Estimates, from a fitted model

# ML-estimated Young's modulus [GPa]; ML-estimated volume per atom [Å^3]; ML-estimated energy of formation [eV/atom]; ML-estimated Debye θ [kelvin]; ML-estimated Vickers hardness [HV]
Ti$_{0.54}$Ta$_{0.22}$V$_{0.204}$Mn$_{0.036}$C: 468 10.3 -0.79 740 3300
V2MgB2: 315 11.0 -0.50 760 1200
Sb$_{1.5}$Bi$_{0.5}$O$_{3}$: 63 16.4 -1.40 250 300
Ti$_{0.1}$V$_{0.9}$C: 459 9.4 -0.56 920 3300
EuPt: 80 24 -1.02 170 220
Mo0.9Fe0.1: 309 15.2 0.02 440 652
TiYCN: 311 12.7 -1.35 650 1700
Dy$_{2}$Ga$_{4}$C: 141 18.0 -0.57 330 450